Approximate values from a learned model for known or invented materials.

When Ba3Lu2O5Te (P4/mmm) is calculated with ML-r2SCAN shifted to the HSE06 gap, the ideal solar cell efficiency for a 0.5 μm thick absorber with direct absorption only is 1.9 %. We ran ML-DFT-r2SCAN on Ba3MnCuAg2Se3S4 (I222) and found that its speed of sound (transverse waves) is 1.76 km s⁻¹. We ran ML-r2SCAN+SOC on Nb2Ir2SnSb (Pm) and found that its spin-splitting parameter α of the valence band is 0.0815 eV Å. When LiTmO2 (R-3m) is calculated with ML-DFT-r2SCAN, the electron Fröhlich parameter αe is 2.66.